Surrogate-model predictions

wurtzite GaN in P63mc, As on Ga's site next to interstitial N by surrogate hybrid DFT (HSE06) -> E_bind (positive = bound) for Fermi level at the conduction band minimum 1.55 eV
baddeleyite-type HfO2, Sn substitutional on Hf next to a Lu substitutional on Hf by surrogate hybrid DFT (HSE06) (remark: shallow levels aren't counted) -> E(3−/−) - E_VBM 4.73 eV
ZrO2 in P42/nmc, Ag migration by the interstitial mechanism, tetragonal, charge +1 by ML-estimated DFT (r2SCAN) -> migration barrier 1.63 eV
θ-Al2O3 in C2/m, no. 12, W substitutional on Al next to a N substitutional on O by surrogate hybrid DFT (HSE06) -> E_bind (positive = bound) for N_O^- + W_Al^+ -> (N_O–W_Al)^0 1.52 eV
3C-SiC, P_i diffusion, 3+ charge state by ML-DFT (r2SCAN) -> migration barrier 2.43 eV
β-Ga2O3, Ni interstitial next to the Mn interstitial by ML-predicted hybrid DFT (HSE06) -> E_bind (positive = bound) for Fermi level at the host's own trapped hole's level -1.67 eV